Neither calculated nor measured, every value below is a machine-learned model's estimate of what the named method would find. Some random noise has been added.

We consider Na on Si's site next to interstitial Ta in zinc-blende SiGe (F-43m, an ordered alloy), for which the ML-estimated HSE06 E<sub>bind</sub> for neutral pair from neutral constituents (> 0 is attractive) is 2.4 eV.
The ML-estimated HSE06 binding energy for neutral defects (positive = bound) for a defect pair of interstitial Fe and Y on the Si site in zinc-blende SiGe (F4̄3m, cubic, ordered alloy) is about 1.9 eV.
[ML-estimated HSE06] The binding energy of the complex (neutral defects, > 0 is attractive) for Mn_i-Cr_i in cassiterite (SnO2) is 0.6 eV.
The ML-estimated HSE06 value of the binding energy (positive if they attract) (between neutral defects) for Sn on Ge's site next to interstitial Ta in zinc-blende SiGe (F-43m, an ordered alloy) is 0.6 eV.
ML-estimated HSE06 | the (V_Ge + Li_Ge) complex in tetragonal GeO2 | binding energy Eb for neutral pair from neutral constituents (isolated defects minus complex) | -0.9 eV
For a pair made of interstitial boron and a silicon dopant on an antimony site in zinc-blende GaSb (F-43m), ML-estimated HSE06 gives the Eb (> 0 is attractive) for neutral pair from neutral constituents as about 1.4 eV.
For the TiRu (relaxed from COD 1537946)/Si (001) interface with the carbon interstitial (remark: an idealized interface), the bulk-to-interface transfer energy (dopant energy at the best interface site minus that in the semiconductor) at the ML-estimated r²SCAN level of theory is -2.13 eV.
Within the ML-estimated r2SCAN+rVV10 approximation, the relaxed work of separation (cost per unit area of detaching the film, with the impurity on the more favourable face) for Ag (001) bonded to CaF2 (111) (fluorite structure) with 0.55 ML of titanium in between (remark: this method failed a lab check: a work of adhesion's change between two substrates) takes the value about 1.22 J/m².
